Surrogate-model predictions

compound & space group & system & functional & result \\
\hline
zincblende Si0.5Ge0.5 & F-43m, No. 216 & Pd–As complex (Pd_Ge–As_Si), an ordered alloy & estimated HSE06 hybrid DFT & pairing energy ((As_Si-Pd_Ge)[+] from As_Si[+] + Pd_Ge[0], positive = bound) 0.42 eV \\
2H-WSe2 & P63/mmc & Be on W's site next to interstitial F & ML-estimated HSE06 hybrid DFT & pairing energy ((Be_W-F_i)[0] from Be_W[0] + F_i[-] + h⁺, positive = bound) 0.81 eV \\